| Crystal | Symmetry | Method | Compression modulus [GPa] |
|---|---|---|---|
| orthorhombic Al1 Au1 Ba8 Pt3 Rh1 | C222, No. 21 | ML-DFT (r2SCAN) | 23.7 |
| monoclinic Cd3 Cu2 Ga4 | C2/m, No. 12 | ML-DFT (r2SCAN) | 71 |
| cubic K3 Ta1 Te4 | I-43m, No. 217 | ML-DFT (r2SCAN) | 14.4 |
| tetragonal Ga1 Mn2 Na1 S4 Sr2 | I-4, No. 82 | ML-DFT (r2SCAN) | 43.9 |
| Mg3Rh4Sb | R-3m | ML-DFT (r2SCAN) | 151 |
| trigonal Cu3 Se1 Te3 | P3m1, No. 156 | ML-DFT (r2SCAN) | 54 |
| monoclinic Hf2 Lu1 N5 Ti1 | Cm, No. 8 | ML-DFT (r2SCAN) | 192 |
| orthorhombic Ba1 Mg3 O8 | Cmmm, No. 65 | ML-r2SCAN+rVV10 | 116 |